{"compound": "HoAl", "space_group": "Pm-3m", "method": "ML-r2SCAN", "ε2 at 1.25 eV excluding the intraband (Drude) term": 29.7}
{"compound": "HfIrSi₂", "space_group": "Cmcm, #63", "method": "ML-r2SCAN", "Debye temperature [K]": 289}
{"compound": "Gd3Sc13O24", "space_group": "Aem2", "method": "ML-r2SCAN and HSE06", "largest longitudinal piezoelectric charge coefficient [pC/N]": 1.2}
{"compound": "BIO₃Pb₂", "space_group": "P321, #150", "method": "ML-r2SCAN + SOC", "conduction-band spin splitting [meV]": 81.4}
{"compound": "HgS₃Zn₂", "space_group": "Imm2, #44", "method": "ML-r2SCAN", "energy separation between the two highest valence bands [eV]": 0.012}
{"compound": "Ag₂Zn", "space_group": "Cmcm, #63", "method": "ML-r2SCAN", "reflectance at the local minimum of the reflection spectrum [%]": 54.4}
{"compound": "BKS₃Sr", "space_group": "Pnma, #62", "method": "ML-r2SCAN", "r2SCAN band gap without spin-orbit coupling [eV]": 2.92}
{"compound": "FeHfNbO₆", "space_group": "P4₂nm, #102", "method": "ML-r2SCAN+U", "hole DOS effective mass [m_e]": 2.00}
{"compound": "Li₂MnSb₄Se₁₀Si", "space_group": "Imm2, #44", "method": "ML-r2SCAN", "absolute value of the hydrostatic piezoelectric modulus dh [pC/N]": 6.63}
{"compound": "AuMg₄", "space_group": "P2/m, #10", "method": "ML-r2SCAN+rVV10", "maximum Drude plasma frequency [eV]": 6.78}
{"compound": "BiCa₄GeSe₂", "space_group": "P2/m, #10", "method": "ML-r2SCAN", "reflectivity at 650 nm [%]": 31.1}
{"compound": "Cs₂F₆KMo", "space_group": "Fm3̄m, #225", "method": "ML-r2SCAN+U", "ferromagnetic stabilization energy relative to the lowest competing magnetic order [meV per magnetic atom]": 0}
{"compound": "O₁₀PaRb₂ScTa₂", "space_group": "P2₁/m, #11", "method": "ML-r2SCAN0", "volume [Å3/atom]": 15.5}
{"compound": "Mg₆Ni₅Sn", "space_group": "Immm, #71", "method": "ML-r2SCAN", "fraction of incident sunlight absorbed by an opaque specimen [%]": 34.2}
{"compound": "Al₅Fe₄Ir", "space_group": "P4/mmm, #123", "method": "ML-r2SCAN", "single-crystal elastic constant C44 [GPa]": 126.4}
{"compound": "H₂O₃Zn₂", "space_group": "P3̄m1, #164", "method": "ML-r2SCAN+rVV10", "volume [Å3/atom]": 9.00}
{"compound": "Ba₃Cl₂Se₄", "space_group": "P1̄, #2", "system": "for T = 300 K", "method": "ML-r2SCAN+rVV10", "heat capacity at constant volume (Cv) [MJ/(m³ K)]": 1.25}
{"compound": "In₅Mg₄", "space_group": "I4/mmm, #139", "method": "ML-r2SCAN", "ε2 at 1 eV excluding the intraband (Drude) term": 74}
{"compound": "HfIr₃ deposited on indium phosphide (001)", "method": "ML-r2SCAN with HSE06 band edges", "remark": "this method failed a lab check", "φBp [eV]": 0.96}
{"compound": "Al₂Co₄LaZn₈", "space_group": "Pmmm, #47", "method": "ML-r2SCAN", "ε2 at 5 eV excluding the intraband (Drude) term": 8.8}
{"compound": "Ag₄Ca₃Ge₃Nb₆Tc₂", "space_group": "I4/m, #87", "method": "ML-r2SCAN", "calculated density [g/cm³]": 7.30}
{"compound": "HIr₂NaO₄", "space_group": "R3̄m, #166", "method": "ML-r2SCAN", "volume [Å3/atom]": 10.7}
{"compound": "junction between In₀.₇₅Al₀.₂₅Sb and gallium antimonide on InSb(110)", "method": "ML-HSE06 + SOC", "predicted band gap of the second layer [eV]": 0.116}
{"compound": "amorphous Zn55Ga42Ge3 oxide", "method": "ML-r2SCAN+rVV10", "remark": "a learned potential made the glass", "average coordination number of the cations": 4.30}